A fitted model's guesses (not calculations):

crystal & symmetry & system & method & remark & result \\
\hline
K(110)/LiF(001) stack & - & - & ML-r²SCAN+rVV10 with HSE06 band edges & - & Schottky barrier to the conduction band 4.22 eV \\
Mg$_{2}$ZnTe$_{3}$ & No. 43 & V$_{\mathrm{Mg}}$ migration, ion charge: 2, path: the easiest & ML-HSE06 on a learned potential's paths & - & migration barrier 0.73 eV \\
crystalline CrN gate electrode on ZrO$_{2}$, with 4.5 O/nm² at the interface & - & - & ML-DFT-r2SCAN & a learned potential made the glass; this method failed a lab check & EWF 4.97 eV \\
(31-1) Mn$_{9}$Co$_{8}$Al$_{18}$As surface & No. 12 & - & ML-r²SCAN+rVV10 & - & work function Φ 4.57 eV \\
CaHfN2 & R-3m & neutral Hf vacancy, Hf-rich & ML-DFT-r2SCAN & - & formation energy 10.86 eV \\
trigonal ZrTe$_{2}$(0001) on a cubic SrF$_{2}$(110) substrate & - & - & ML-r²SCAN+rVV10 & this method failed a lab check & ideal work of separation 0.25 J/m² \\
amorphous Ge$_{0.43}$Y$_{0.4}$Sr$_{0.17}$O$_{x}$N$_{y}$ (N/(N+O) = 0.05) & - & - & an ML model of a learned potential & - & density 4.51 g/cm3 \\
MgSb$_{2}$O$_{6}$ & No. 1 & - & ML-DFT-HSE06 & - & estimated energy gap 3.24 eV \\
CaZrO$_{3}$/Ba$_{0.5}$Sr$_{0.5}$TiO$_{3}$, pseudomorphic on NaTa$_{0.5}$Sb$_{0.5}$O$_{3}$(001) & - & - & an ML model of a dielectric-dependent hybrid + spin-orbit coupling & this method failed a lab check & VBO (first layer relative to the second layer) -0.70 eV \\
amorphous 52.2Al$_2$O$_3$-24.8Ta$_2$O$_5$-23SiO$_2$ (mol%) & - & - & ML-r²SCAN+rVV10 & a learned potential made the glass & density 4.76 g/cm3 \\
KLi$_{16}$Sc$_{5}$Te$_{6}$S$_{10}$ & No. 147 & - & ML-DFT-r2SCAN & - & average electron effective mass 1.36 m_e \\
Cd$_{16}$GeO$_{17}$ & No. 11 & - & ML-DFT-HSE06 & - & estimated energy gap 0.03 eV \\
amorphous TeO$_{x}$N$_{y}$ (N/(N+O) = 0.27) & - & - & ML-r²SCAN with HSE06's shift & a learned potential made the glass; this method failed a lab check & estimated Tauc gap energy E$_{T}$ 2.88 eV \\
SrB$_{2}$Sb$_{6}$O$_{19}$ & No. 2 & - & ML-r²SCAN+U & - & formation energy from the elements -1.90 eV per atom \\
Sr$_{5}$Si$_{2}$N$_{6}$ & No. 19 & N self-interstitial (N$_{\mathrm{i}}$) & ML-r²SCAN with HSE06 band edges & further charges may be stable & ε(0/1−) − E$_{v}$ 1.75 eV \\
Ir(001) on Hf-ended SrHfO3(101) (orthorhombic perovskite structure) & - & - & ML-r²SCAN+rVV10 & this method failed a lab check & ideal work of separation 2.00 J/m² \\